| Crystal | Theory | Remark | E_form [eV/atom] |
|---|---|---|---|
| amorphous Si69Zr26N5 oxide | ML-r2SCAN+rVV10 | a learned potential made the glass | -3.07 |